Machine-learning estimates, not calculations

compound & symmetry & system & method & remark & result \\
\hline
rutile GeO2 & P42/mnm & Nb on the Ge site beside substitutional Hf on the Ge sublattice & ML-predicted HSE06 & - & binding energy (positive if they attract) (Hf_Ge(0) + Nb_Ge(+1) → Hf_Ge–Nb_Ge(+1)) 0.16 eV \\
tetragonal rutile SnO2 & - & nearest-neighbor pair of substitutional sulfur on the oxygen sublattice and a molybdenum atom occupying a tin site & ML-predicted HSE06 & - & binding energy (attraction positive) for Mo_Sn(+2) + S_O(+6) → Mo_Sn–S_O(+8) -2.78 eV \\
α-Al2O3 & R-3c & nearest-neighbor pair of interstitial O and an extra, interstitial Cu atom & ML-predicted HSE06 & shallow levels aren't counted & location of ε(-1/-3) above the valence band edge 7.84 eV \\
wurtzite GaN & P63mc & substitutional Re on the Ga sublattice beside Mg on the Ga site & surrogate HSE06 & shallow levels aren't counted & +1/0 thermodynamic level (from VBM) 2.02 eV \\
monoclinic ZrO2 & - & Cl_O substitutional defect immediately neighbouring Hf occupying one Zr site & ML-estimated HSE06 & - & association energy for Cl_O(0) + Hf_Zr(0) → Cl_O–Hf_Zr(0) 0.09 eV \\
bulk 2H-WSe2 & - & vacancy on the Se sublattice next to Be occupying one W site & estimated HSE06 & - & binding energy for Be_W(-1) + v_Se(0) → Be_W–v_Se(-1) 1.15 eV \\
rutile (TiO2) & - & substitutional F on the O site paired with Mg substituting for Ti at nearest-neighbour distance & ML-HSE06 & - & association energy for F_O(0) + Mg_Ti(-2) → F_O–Mg_Ti(-2) 0.15 eV \\
α-quartz SiO2 & - & nearest-neighbour configuration of Cd on the Si sublattice and the Be_i defect & ML-HSE06 & - & neutral complex dissociation energy 9.2 eV \\
monoclinic HfO2 & - & Sc on Hf's site next to Si on Hf's site & ML-HSE06 & shallow levels aren't counted & distance of the -2/-3 level below the conduction band 0.44 eV \\
beta-Ga2O3 & C2/m & Te on O's site next to a vacancy of O & surrogate HSE06 & - & binding energy for E_F pinned at mid-gap 1.03 eV \\
cubic BAs & F-43m & C on B's site next to Li on B's site & ML-predicted HSE06 & - & energy released by the reaction C_B(+1) + Li_B(-2) → C_B–Li_B(-1) 1.33 eV \\
Cu2O & Pn-3m & Mg substituting for Cu paired with the Li-on-Cu substitution at nearest-neighbour distance & ML-predicted HSE06 & shallow levels aren't counted & 0/-1 level relative to the VBM 1.93 eV \\